A fitted model's guesses for known or invented materials

[ML-r²SCAN+rVV10] Co(0001) on top of orthorhombic perovskite-structured CaZrO3(001) (remark: this method failed a lab check): work of separation W_sep = 1.5 J/m²
[ML-r²SCAN+rVV10] Pb(001) on top of C40-structured VSi2(0001) (remark: this method failed a lab check): work of separation W_sep = 1.3 J/m²
[ML-r²SCAN+rVV10] Pb(111) on SnO2(100) (rutile structure) (remark: this method failed a lab check): work of separation W_sep = 0.7 J/m²
[ML-r²SCAN+rVV10] Ru(0001) on KMgF3(110) (cubic perovskite structure) (remark: this method failed a lab check): work of separation W_sep = 0.7 J/m²
[ML-r²SCAN+rVV10] Cr(110) on TaSi2(10−11) (C40 structure) (remark: this method failed a lab check): work of separation W_sep = 3.9 J/m²
[ML-r²SCAN+rVV10] Cd(0001) on top of zircon-structured ZrSiO4(101) (remark: this method failed a lab check): work of separation W_sep = 0.8 J/m²
[ML-r²SCAN+rVV10] Pb(001) on top of SrO-terminated cubic perovskite-structured SrTiO3(001) (remark: this method failed a lab check): work of separation W_sep = 0.4 J/m²
[ML-r²SCAN+rVV10] Rh(001) on top of orthorhombic perovskite-structured CaTiO3(100) (remark: this method failed a lab check): work of separation W_sep = 1.5 J/m²
[ML-r²SCAN+rVV10] RuAl(110) on Cu2O(111) (cuprite structure) (remark: this method failed a lab check): work of separation W_sep = 2.6 J/m²
[ML-r²SCAN+rVV10] Pd(111) on top of rhenium trioxide-structured ReO3(110) (remark: this method failed a lab check): work of separation W_sep = 0.7 J/m²
[ML-r²SCAN+rVV10] Au(001) on top of FeB-structured TiSi(210) (remark: this method failed a lab check): work of separation W_sep = 2.7 J/m²
[ML-r²SCAN+rVV10] TiAl(101) on top of Mg-terminated cubic perovskite-structured KMgF3(001) (remark: this method failed a lab check): work of separation W_sep = 0.6 J/m²
[ML-r²SCAN+rVV10] Mg(0001) on top of rock salt-structured KCl(001) (remark: this method failed a lab check): work of separation W_sep = 0.2 J/m²
[ML-r²SCAN+rVV10] Pd(111) on top of TaN-terminated ε-Fe2N-structured Ta2N(−12−11) (remark: this method failed a lab check): work of separation W_sep = 4.6 J/m²
[ML-r²SCAN+rVV10] Al(111) on top of ζ-Fe2N-structured Mo2C(111) (remark: this method failed a lab check): work of separation W_sep = 3.2 J/m²
[ML-r²SCAN+rVV10] Cu(001) on VN(110) (rock salt structure) (remark: this method failed a lab check): work of separation W_sep = 2.8 J/m²